Calculated results with some random noise added

θ-Al2O3 [No. 12], interstitial zinc diffusion, charge state +2; approximate HSE06; migration energy along [0 1 0] 1.35 eV
MgO [Fm-3m], Li on Mg's site next to a vacancy of O; approximate HSE06; E_bind (Li_Mg⁻ + V_O⁺ → (Li_Mg-V_O)⁰, positive means attraction) 0.91 eV
cubic In2O3, C_O–Zn_In; approximate HSE06 (remark: C_O–Zn_In(+5) may not be converged; C_O(+6) may not be converged); E_bind (Fermi level in the middle of the gap, positive means attraction) 3.94 eV
4H-SiC [P63mc], Sc on Si's site next to Sc on Si's site; approximate HSE06; E_bind (neutral defects, positive means attraction) 0.13 eV
α-quartz O2Si [No. 154], As_Si–V_O; approximate HSE06; (-/0) thermodynamic transition level above the valence band edge 5.33 eV
wurtzite GaN, In_Ga–Si_Ga; approximate HSE06; E_bind (Fermi level in the middle of the gap, positive means attraction) -0.02 eV
cubic BN, V_B–H_i; approximate HSE06; E_bind (neutral defects, positive means attraction) 7.07 eV
HfZrO4 [Pc], Sc on Hf's site next to a vacancy of O, an ordered alloy; approximate HSE06; E_bind (Sc_Hf⁻ + V_O⁺ → (Sc_Hf-V_O)⁰, positive means attraction) 0.7 eV